Estimated by a model fitted to DFT

YCrO3 (100) on Ba4As2O (001) | ML-predicted r2SCAN+rVV10 | work of separation (WoS): 1.36 J m-2
P-6m2 MoP(10-11) on C2/m CuAl(10-1) | ML-predicted r2SCAN+rVV10 | work of separation (WoS): 3.39 J m-2